TiIrAu [P-3m1] was studied in ML-DFT-r2SCAN, where its shear modulus equals 49 GPa. Pt (111)/trigonal boria-structured B2O3 (01−11) was studied in ML-r²SCAN+rVV10 with HSE06 band edges, where its electron barrier equals 4.28 eV. Within ML-r²SCAN+U, MnKO4·H2O [C2/c] is found to have an electron effective mass of 10.3 m_e. Al2ZnIn2Ag2Ge2Se12 [P-1] was studied in ML-DFT-HSE06, where its electronic permittivity equals 6.30. V2RhC [R3m] was studied in ML-DFT-r2SCAN, where its plasma frequency equals 4.20 eV. YNi3 on β-Ga2O3 (100) was studied in ML-r²SCAN with HSE06 band edges (remark: this method failed a lab check), where its electron barrier equals 0.07 eV. I41/a SrMoO4(112) on R-3c Ga2O3(10-11), fit 3 was studied in ML-r²SCAN+rVV10 (remark: this method failed a lab check), where its work of separation equals 1.24 J/m². an Al (100) contact to single-layer PtS2 was studied in ML-r²SCAN+rVV10 with HSE06 band edges (remark: this method failed a lab check), where its electron barrier equals 1.09 eV. Within ML-DFT-r2SCAN, Ni5Ga6O14 [Cmc21] is found to have a mean lattice thermal conductivity with one isotope of each element at 300 K by the Boltzmann equation in r2SCAN of 10.1 W/(m K). monolayer Bi2Te3 on W(110) was studied in ML-r²SCAN+rVV10 with HSE06 band edges (remark: this method failed a lab check), where its electron barrier equals -0.61 eV. Within ML-r²SCAN+rVV10 with HSE06 band edges, c-BN (110)/MgGeN2 (010) is found to have a valence offset (film less substrate) of -0.02 eV. Within an ML model of a dielectric-dependent hybrid + SOC, NaSbO3/KTa0.25Nb0.75O3 on PbTiO3(001) (remark: this method failed a lab check) is found to have an electron barrier from the first layer into the second of 0.55 eV. Within ML-DFT-HSE06, KNaHCl [Pm] is found to have a predicted band gap of 5.12 eV. Within ML-DFT-HSE06, the (001) surface of SrAlNbO5 [C2/c] (from the bulk band edges) is found to have an ionization potential of 7.44 eV. The (131) surface of LaCo4Ru [Cmmm] was studied in ML-DFT-r2SCAN, where its work function equals 3.65 eV. Ce (111)/rock salt-structured VN (001) was studied in ML-r²SCAN+rVV10 (remark: this method failed a lab check), where its work of separation equals 2.41 J/m². Within ML-DFT-r2SCAN, Ti3Cr2Ge3 [P6_3/mcm] is found to have a plasma frequency of 1.86 eV. amorphous Ge27As26S26Te21 was studied in ML-r²SCAN with HSE06's shift (remark: a learned potential made the glass; this method failed a lab check), where its predicted Tauc gap equals 0.90 eV. the interface of In0.375Al0.5Ga0.125N with In0.0625Al0.9375N (substrate: GaN(0001)) was studied in ML-HSE06 + SOC (remark: this method failed a lab check), where its hole barrier from the first layer into the second equals 0.69 eV. Within ML-DFT-r2SCAN, Ag and In on each other's sites in InAg2P [I41/amd] (charge: 0) is found to have an energy to exchange two nearby atoms of 0.48 eV. Within ML-DFT-r2SCAN, Ti16GaSi31 [C2] is found to have a bulk modulus of 148 GPa. Within ML-DFT-r2SCAN, La2Ag3Zn4Li [P-4m2] is found to have a plasma frequency of 4.25 eV. Tl2AgPI3Cl3 [P-1] was studied in ML-r²SCAN+U+rVV10, where its formation energy equals -0.63 eV/atom. Within ML-DFT-r2SCAN, a crystalline TiVC2/amorphous Al2O3 stack, with 2 interfacial O atoms per nm² (remark: a learned potential made the glass; this method failed a lab check) is found to have an effective work function of 5.36 eV.